Estimated by a model fitted to DFT

When YbHg (100) on a RbCl (110) substrate is calculated with ML-r²SCAN+rVV10 (remark: this method failed a lab check: work of separation), the ideal work of separation (W_sep) is 0.41 J m⁻².
We ran ML-r²SCAN+rVV10 on Pmmn CuTe(001) on P-31c Ti6O(0001) and found that its ideal work of separation (W_sep) is 2.27 J m⁻².
We ran ML-r²SCAN+rVV10 on Pnma LaInO3(001) on Pm-3m BaZrO3(110) and found that its ideal work of separation (W_sep) is 2.89 J m⁻².
We ran ML-r²SCAN+rVV10 on Pm-3m Ba3SnO(100) on Cmcm ScGe(111) and found that its ideal work of separation (W_sep) is 1.36 J m⁻².
We ran ML-r²SCAN+rVV10 on IrSi (010) on an Ag₂MoO₄ (111) substrate (remark: this method failed a lab check: work of separation) and found that its ideal work of separation (W_sep) is 1.46 J m⁻².
When MoP (0001) on a TiTe₂ (0001) substrate is calculated with ML-r²SCAN+rVV10, the ideal work of separation (W_sep) is 2.31 J m⁻².
We ran ML-r²SCAN+rVV10 on R32 Ni3Se2(10-11) on P213 FeSi(110) (remark: this method failed a lab check: work of separation) and found that its ideal work of separation (W_sep) is 1.82 J m⁻².
When TiAl (101) on an AlPO₄ (0001) substrate is calculated with ML-r²SCAN+rVV10 (remark: this method failed a lab check: work of separation), the ideal work of separation (W_sep) is 2.01 J m⁻².
When PaAs₂ (001) on an Ir₂Si (010) substrate is calculated with ML-r²SCAN+rVV10, the ideal work of separation (W_sep) is 2.4 J m⁻².
When NiTe₂ (0001) on a WC (101̄1) substrate is calculated with ML-r²SCAN+rVV10, the ideal work of separation (W_sep) is 2.03 J m⁻².
We ran ML-r²SCAN+rVV10 on Pb (001) on top of YAlO₃ (001) (remark: this method failed a lab check: a work of adhesion's change between two substrates) and found that its separation work is 0.5 J m⁻².
We ran ML-r²SCAN+rVV10 on Fm-3m Al(110) on Pm-3m MgPd(110) and found that its ideal work of separation (W_sep) is 2.26 J m⁻².
We ran ML-r²SCAN+rVV10 on NdCd (100) on a CuAu₃ (110) substrate and found that its ideal work of separation (W_sep) is 3.35 J m⁻².
We ran ML-r²SCAN+rVV10 on SrPd₅ (112̄1) on an AlF₃ (011̄2) substrate (remark: this method failed a lab check: work of separation) and found that its ideal work of separation (W_sep) is 0.63 J m⁻².
When SrPd₅ (101̄0) on a Ti₃AlC (110) substrate is calculated with ML-r²SCAN+rVV10, the ideal work of separation (W_sep) is 5.45 J m⁻².
When hexagonal La (0001) on a Ti₆Ge₅ (010) substrate is calculated with ML-r²SCAN+rVV10, the ideal work of separation (W_sep) is 2.66 J m⁻².
When P4/mmm NbIr(110) on I-4 ZnIn2Se4(100) is calculated with ML-r²SCAN+rVV10 (remark: this method failed a lab check: work of separation), the ideal work of separation (W_sep) is 1.98 J m⁻².
We ran ML-r²SCAN+rVV10 on Ibam SiSe2(100) on R-3m Ba3As2O8(0001) and found that its ideal work of separation (W_sep) is 0.18 J m⁻².
When TaC (100) on a BaF₂ (111) substrate is calculated with ML-r²SCAN+rVV10 (remark: this method failed a lab check: work of separation), the ideal work of separation (W_sep) is 0.77 J m⁻².
When Nd₂S₃ (101) on a PbF₂ (110) substrate is calculated with ML-r²SCAN+rVV10, the ideal work of separation (W_sep) is 0.85 J m⁻².
We ran ML-r²SCAN+rVV10 on MnPt (110) on a Ni₃S₂ (101̄1) substrate and found that its ideal work of separation (W_sep) is 2.19 J m⁻².
We ran ML-r²SCAN+rVV10 on Sr(001) on Sc-ended ScB2(0001) (aluminium diboride structure) (remark: this method has passed no lab check, and failed one on pairs that react) and found that its separation work is 1.28 J m⁻².
We ran ML-r²SCAN+rVV10 on NbAs (103) on a KBr (100) substrate (remark: this method failed a lab check: work of separation) and found that its ideal work of separation (W_sep) is 0.36 J m⁻².
When MgCu₂ (111) on a BaSnO₃ (100) substrate is calculated with ML-r²SCAN+rVV10 (remark: this method failed a lab check: work of separation), the ideal work of separation (W_sep) is 2.67 J m⁻².